Wherever a method is named below, the value is a machine-learned estimate of what it would give, not a calculation or measurement. Some random noise has been added.

The predicted solute segregation energy (energy with the dopant at its preferred interface site less that with it in the semiconductor) for Mg substituting for Si at the boundary between Si(001) and a film of Sn (white tin) (remark: an idealized interface), using surrogate r²SCAN, is about -2.4 eV.
The surrogate r²SCAN prediction for the interfacial dopant segregation energy of Ge occupying one Si site at the interface of Si(001) with an overlayer of Nb<sub>3</sub>Ge (remark: an idealized interface) is -0.11 eV.
Entry for the Ti interstitial located at the Ge(001)/YCu<sub>2</sub> boundary (remark: an idealized interface): surrogate r²SCAN segregation energy (minimum dopant energy over interface sites minus its energy within the semiconductor) = -2.65 eV.
The surrogate r²SCAN segregation energy (dopant energy at the best interface site minus that inside the semiconductor) for an extra Cu atom between lattice sites at the boundary between Ge(110) and a film of HfAl<sub>3</sub> (remark: an idealized interface) is -2.06 eV.
Q: What is the surrogate r²SCAN dopant segregation energy (best interface site relative to the semiconductor interior, negative if the interface is preferred) for one Ga atom in place of a host Si atom at the interface of a-B<sub>0.9</sub>Hf<sub>0.1</sub>O<sub>1.55</sub> on Si(001) (remark: an idealized interface; a learned potential made the glass)? A: 0.2 eV.
We consider one Au atom in an interstitial position at the Nb/Ge(001) interface (remark: an idealized interface), for which the surrogate r²SCAN best-site segregation energy is -2.7 eV.
We report the surrogate r²SCAN minimum segregation energy (interface minus semiconductor interior, at the most favourable site) for the Cu interstitial at the interface between TaCr<sub>2</sub> and Ge(001) (remark: an idealized interface) as about -1.88 eV.
For a system consisting of Se at a site normally held by Ge at the Ge(001) face beneath a layer of YSb (remark: an idealized interface), the surrogate r²SCAN energy of segregation (dopant at the optimal interface site minus dopant in the semiconductor) is -2.6 eV.
With the surrogate r²SCAN functional, the dopant segregation energy (positive if the dopant prefers the semiconductor interior to every interface site) for a single As atom replacing Si at the interface between Lu<sub>5</sub>Si<sub>3</sub> (relaxed from COD 7222809) and Si(001) (remark: an idealized interface) works out to -1.0 eV.
Modelling interstitial Na at the interface of a-SiO<sub>2</sub> on Si(001) (remark: an idealized interface; a learned potential made the glass) with surrogate r²SCAN, one finds that the segregation energy (minimum dopant energy over interface sites minus its energy within the semiconductor) is -3.8 eV.
Method: surrogate r²SCAN; property: dopant segregation energy (positive if the dopant prefers the semiconductor interior to every interface site); structure: one Pt atom in an interstitial position sitting between the Lu<sub>5</sub>Si<sub>3</sub> film and the Ge(001) surface (remark: an idealized interface); value: about -3.4 eV.
Within surrogate r²SCAN, the dopant segregation energy (best interface site relative to the semiconductor interior, negative if the interface is preferred) for the N-on-Si substitution at the interface of a-Al<sub>2</sub>Hf<sub>2</sub>O<sub>7</sub> on Si(001) (remark: an idealized interface; a learned potential made the glass) comes to -1.7 eV.
Entry for a single As atom replacing Si at the junction of Ta<sub>2</sub>Si (CuAl2 type) and Si(001) (remark: an idealized interface): surrogate r²SCAN interface segregation energy (lowest-energy interface site minus semiconductor bulk site) = -0.5 eV.
As for one Co atom in an interstitial position at the interface of VGe<sub>2</sub> on SiGe(001) (remark: an idealized interface), the interfacial segregation energy with surrogate r²SCAN comes out at -2.1 eV.
The surrogate r²SCAN value of the energy of segregation (dopant at the optimal interface site minus dopant in the semiconductor) for a single Ag interstitial at the boundary between Si(111) and a film of Lu (remark: an idealized interface) is -2.3 eV.
